ML estimates for real and hypothetical materials (not simulated directly):

With ML-r²SCAN, we obtain for LaRu2Ga3 [Cmcm, #63] a 11 component of the elastic stiffness tensor in Voigt notation of 160 GPa.

With ML-r²SCAN, we obtain for LiMg4Ru2H13 [P6_3/mmc, #194] a non-SOC r2SCAN band gap of 3.60 eV.